Machine-learning estimates, not calculations

{"compound": "P6_3/mmc Nb2GaC(0001) deposited on P6_3/mmc ZrNi3(10-10)", "method": "ML-r2SCAN+rVV10", "work of separation W_sep [J/m²]": 5.17}
{"compound": "P6_3/mmc Ho(10-11) deposited on I4/mcm CoSn2(100)", "method": "ML-r2SCAN+rVV10", "work of separation W_sep [J/m²]": 2.81}
{"compound": "Fm-3m Co2MnSi(110) deposited on Pnma CaZrO3(010)", "method": "ML-r2SCAN+rVV10", "remark": "this method failed a lab check: work of separation", "work of separation W_sep [J/m²]": 1.39}
{"compound": "Pbcn V2C(010) deposited on Fm-3m Pt(111)", "method": "ML-r2SCAN+rVV10", "work of separation W_sep [J/m²]": 5.19}
{"compound": "C2/m SrBi2O4(100) deposited on Fm-3m K2Pt(110)", "method": "ML-r2SCAN+rVV10", "work of separation W_sep [J/m²]": 0.44}
{"compound": "Im-3m Cr(100) deposited on Cmc2_1 Al4CO4(010)", "method": "ML-r2SCAN+rVV10", "remark": "this method failed a lab check: work of separation", "work of separation W_sep [J/m²]": 1.06}
{"compound": "R-3c Ni3C(01-12) on Fm-3m Th(100)", "method": "ML-r2SCAN+rVV10", "work of separation W_sep [J/m²]": 4.18}
{"compound": "I4/mmm OsAl2(110) deposited on P6_3/mmc SrCuAs(10-10)", "method": "ML-r2SCAN+rVV10", "work of separation W_sep [J/m²]": 1.88}
{"compound": "P6_3/mmc Nb4AlC3(0001) deposited on R-3m Ba3P2O8(01-15)", "method": "ML-r2SCAN+rVV10", "remark": "this method failed a lab check: work of separation", "work of separation W_sep [J/m²]": 1.15}
{"compound": "P6_3/mmc AlTi4N3(0001) deposited on P6_3/mmc Ru(10-10)", "method": "ML-r2SCAN+rVV10", "work of separation W_sep [J/m²]": 6.18}
{"compound": "Pmmm KAuO2(010) on P-4m2 AlInP2(100) [zincblende (110)]", "method": "ML-r2SCAN+rVV10", "work of separation W_sep [J/m²]": 0.26}
{"compound": "Pm-3n Nb3Te(111) deposited on Cmcm ZrSi(001)", "method": "ML-r2SCAN+rVV10", "work of separation W_sep [J/m²]": 3}
{"compound": "P6_3/mmc Ru(0001) deposited on Pm-3m TbHg(111)", "method": "ML-r2SCAN+rVV10", "work of separation W_sep [J/m²]": 3.42}
{"compound": "Li(110) deposited on calcite-structured CaCO3(10−14)", "method": "ML-r2SCAN+rVV10", "remark": "this method failed a lab check: a work of adhesion's change between two substrates", "work of separation W_sep [J/m²]": 0.73}
{"compound": "I4_1md NbAs(001) deposited on Pnma BaI2(101)", "method": "ML-r2SCAN+rVV10", "remark": "this method failed a lab check: work of separation", "work of separation W_sep [J/m²]": 0.93}
{"compound": "Pm-3m BaNbO3(110) deposited on P6_3/mmc Zn(0001)", "method": "ML-r2SCAN+rVV10", "work of separation W_sep [J/m²]": 0.74}
{"compound": "P21/c LaVO4(010) on Pnnm CaBr2(100)", "method": "ML-r2SCAN+rVV10", "work of separation W_sep [J/m²]": 0.56}
{"compound": "Ga(010) on B-ended MgB2(10−14) (aluminium diboride structure)", "method": "ML-r2SCAN+rVV10", "remark": "this method has passed no lab check, and failed one on pairs that react", "work of separation W_sep [J/m²]": 1.76}
{"compound": "P4_132 Mo3Al2C(100) deposited on I4/mmm Pt2Si(101)", "method": "ML-r2SCAN+rVV10", "work of separation W_sep [J/m²]": 3.26}
{"compound": "Ce(111) deposited on berlinite-structured GaPO4(01−12)", "method": "ML-r2SCAN+rVV10", "remark": "this method failed a lab check: a work of adhesion's change between two substrates", "work of separation W_sep [J/m²]": 2.27}
{"compound": "Pb(111) deposited on TiO2(101) (rutile type)", "method": "ML-r2SCAN+rVV10", "remark": "this method failed a lab check: a work of adhesion's change between two substrates", "work of separation W_sep [J/m²]": 0.47}
{"compound": "Pnma Co2Si(101) deposited on Fm-3m Pt(100)", "method": "ML-r2SCAN+rVV10", "work of separation W_sep [J/m²]": 4.77}
{"compound": "I4/mmm TiAl3(112) deposited on P-31m CaSb2O6(10-12)", "method": "ML-r2SCAN+rVV10", "remark": "this method failed a lab check: work of separation", "work of separation W_sep [J/m²]": 2.17}
{"compound": "I4/mcm Cr5B3(101) deposited on Fm-3m Pb(100)", "method": "ML-r2SCAN+rVV10", "work of separation W_sep [J/m²]": 2.32}